Formula, Functional, Interface energy [J/m²]
Er/InGaAs2(001) stack, ML-r²SCAN, -3.52
Hf on InAlP2(110), ML-r²SCAN, -0.93
ScGa2/Si(100) stack, ML-r²SCAN, 0.73
Pt3Pb/diamond(111) stack, ML-r²SCAN, 3.52
TiAl3/6H-SiC(0001) stack, ML-r²SCAN, 1.64
MgAg/CdSe(0001) stack, ML-r²SCAN, -0.46
Ta2Se/AlN(000-1) stack, ML-r²SCAN, 1.55
Yb3Ge5/β-Ga2O3(100) stack, ML-r²SCAN, -2.57
Pt2Ga3/AlGaSb2(001) stack, ML-r²SCAN, 0.47
TiIr on Si(110), ML-r²SCAN, 0.33
LaS/Ge(110) stack, ML-r²SCAN, 0.72
TaPt3/Si(111) stack, ML-r²SCAN, 0.18
WN/3C-SiC(100) stack, ML-r²SCAN, -0.63
ZrN/GaAs(100) stack, ML-r²SCAN, 1.38
ZrNi/CdS(0001) stack, ML-r²SCAN, -1.01
ZrW2/AlP(001) stack, ML-r²SCAN, 0.46
OsO2 on Ge(111), ML-r²SCAN, -1.53
ScGa2/GaSb(110) stack, ML-r²SCAN, 0.65
ScIr on diamond(001), ML-r²SCAN, 3.45
NbCrN/SiGe(110) stack, ML-r²SCAN, 0.62
PtSn4/AlN(000-1) stack, ML-r²SCAN, 1.82
ZrRh3/GaAs(110) stack, ML-r²SCAN, 0.24
Zn/SiGe(110) stack, ML-r²SCAN, 0.82
Cr3Ge/AlGaAs2(001) stack, ML-r²SCAN, 1.81